# A fitted model's guesses for possibly hypothetical materials (not calculations)

- Pm-3n Nb3Ge(100) on Pnma SrV2O6(100): ML-r2SCAN+rVV10 with HSE06 band edges (remark: this method failed a lab check) Schottky barrier height for electrons 0.44 eV
- Sc dissolved in Al at 500 K: ML-r2SCAN grain boundary segregation free energy -0.38 eV